Estimates, from a fitted model

Columns: ML-estimated fundamental gap [eV]; ML-estimated static relative permittivity
CsSbAg$_2$Se$_4$ = 1.74 11
KBi$_3$Se$_5$ = 0.48 72
Ca3Ga3N5 = 2.87 16
Y$_{0.06}$Sc$_{1.94}$Se$_3$ = 1.43 21
Ho0.3Y0.7Br3 = 4.94 6.8
NdCoTeO (P4/nmm, no. 129) = 0.89 21
Yb$_{0.16}$Lu$_{0.84}$RhS$_3$ = 0.91 17
CaHf$_6$N$_8$ = 2.14 29
EuZr$_2$CuO$_6$ = 2.61 22
AgS$_2$ = 1.63 11
CaMgV9N5O17 = 1.52 9
SmAlS$_3$ = 2.76 18
K3Nb2PSe11 = 1.58 11
LiBr0.63Cl0.37 (Fm-3m) = 7.64 13
Ba0.98Sr0.02SO4 = 7.96 12
V$_2$SiTe$_4$ = 0.26 15